Estimated by a model fitted to DFT

Crystal	Symmetry	Case	Theory	Remark	Result
ZrO2	P42/nmc	vacancy-mediated Cl diffusion, tetragonal, on O's site, paired with a vacancy of O, charge +3	estimated r2SCAN	-	energy barrier for diffusion (excluding formation) 1.39 eV
CdTe	-	Hf_i^+2, zinc-blende	ML-r2SCAN	-	migration barrier 1.02 eV
4H-SiC	-	As on Si's site next to Cl on Si's site	ML-HSE06	-	association energy for As_Si(+1) + Cl_Si(-2) → As_Si–Cl_Si(-1) 1.18 eV
hafnon (HfSiO4)	-	Sb at a Hf site paired with a Fe_i interstitial	ML-estimated HSE06	-	fixed-charge binding energy for Sb_Hf(-1) + Fe_i(+1) → Sb_Hf–Fe_i(0) 1.33 eV
alpha-quartz SiO2	P3221	C on O's site next to Sr on Si's site	ML-HSE06	-	neutral binding energy 4.94 eV
romarchite (SnO)	-	magnesium replacing a tin atom paired with magnesium on the tin site	surrogate HSE06	-	binding energy associated with Mg_Sn(0) + Mg_Sn(0) → Mg_Sn–Mg_Sn(0) 0.23 eV
zinc-blende GaAs	-	diffusing Ni interstitials in the +2 charge state	ML-estimated r2SCAN	-	long-range migration barrier 0.58 eV
β-Ga2O3	C2/m	Mg_Ga-Ni_i complex	ML-HSE06	-	energy released by the reaction Mg_Ga(-1) + Ni_i(+2) → Mg_Ga–Ni_i(+1) 1.19 eV
bixbyite In2O3	Ia-3	substitutional Al on the In site with an extra Cr atom between lattice sites as its nearest neighbour	surrogate HSE06	-	binding energy (positive if they attract) (Fermi level at mid-gap) 0.58 eV
germanium	-	Na on Ge's site next to interstitial Li	ML-HSE06	-	binding energy (positive if they attract) (Fermi level at mid-gap) 0.83 eV
beta-Si3N4	P63/m	Ag-on-Si substitution as a nearest neighbour of the P_Si substitutional defect	ML-HSE06	-	pair binding energy for a Fermi level at mid-gap 2.04 eV
θ-Al2O3	C2/m	Si on the Al sublattice next to the Sr_Al substitutional defect	surrogate HSE06	shallow levels aren't counted	transition level above valence band (+1/0) 0.78 eV